# Neural-network predictions for known or invented materials (not calculations)

[ML-r2SCAN] MgNiGa2 [Cmcm, orthorhombic]: stiffness matrix element C66 = 43 GPa
[ML-r2SCAN] MoAs [Fmm2, orthorhombic]: stiffness matrix element C66 = 127 GPa
[ML-r2SCAN] Rh4Pt2In2B [I4/mmm, tetragonal]: stiffness matrix element C66 = 68 GPa
[ML-r2SCAN] Ce6Mg3Ga8Cu9Ag2 [P4/mbm, tetragonal]: stiffness matrix element C66 = 40 GPa
[ML-r2SCAN] Ta14Ti2V9Ga6Fe3 [C2/m, monoclinic]: stiffness matrix element C66 = 76 GPa
[ML-r2SCAN] MgSc2S3 [I4/mmm]: stiffness matrix element C66 = 79 GPa
[ML-r2SCAN] Hf2CoPdRuRh [Cmcm]: stiffness matrix element C66 = 91 GPa
[ML-r2SCAN] ScCrIn2 [P4/mmm, tetragonal]: stiffness matrix element C66 = 53 GPa
[ML-r2SCAN] Sc2ZrIn5 [I4/mmm, tetragonal]: stiffness matrix element C66 = 46 GPa
[ML-r2SCAN] Y2NiAu3 [Pmm2]: stiffness matrix element C66 = 27 GPa
[ML-r2SCAN] Y2Ta4Co6Si3C3 [Cm]: stiffness matrix element C66 = 122 GPa
[ML-r2SCAN] Ca2HfTiAs4 [P2/m, monoclinic]: stiffness matrix element C66 = 54 GPa
[ML-r2SCAN] Mo3Mn3B8 [Pmm2, orthorhombic]: stiffness matrix element C66 = 216 GPa
[ML-r2SCAN+rVV10 and r2SCAN] Ga9Sb13 [Amm2, orthorhombic]: stiffness matrix element C66 = 32 GPa
[ML-r2SCAN] Ca2MgZn4Ge3 [P-4m2, tetragonal]: stiffness matrix element C66 = 41 GPa
[ML-r2SCAN] YAgOS [Pcca]: stiffness matrix element C66 = 35 GPa
[ML-r2SCAN] Cu2ZnGaO4 [I-4, tetragonal]: stiffness matrix element C66 = 45 GPa
[ML-r2SCAN] CrCo2Pt [P4/mmm, tetragonal]: stiffness matrix element C66 = 138 GPa
[ML-r2SCAN] Ti4ScP2 [Cmcm, orthorhombic]: stiffness matrix element C66 = 101 GPa
[ML-r2SCAN] Na5Ba2Te2 [P4/nmm, tetragonal]: stiffness matrix element C66 = 8 GPa
[ML-r2SCAN] Y3ZnSi3 [Imm2, orthorhombic]: stiffness matrix element C66 = 89 GPa
[ML-r2SCAN] BaCaAg2 [P4/mmm, tetragonal]: stiffness matrix element C66 = 16 GPa
[ML-r2SCAN] La4Rh2Pd [I-42d, tetragonal]: stiffness matrix element C66 = 12 GPa
[ML-r2SCAN] Mn4RhP8 [C2/m, monoclinic]: stiffness matrix element C66 = 105 GPa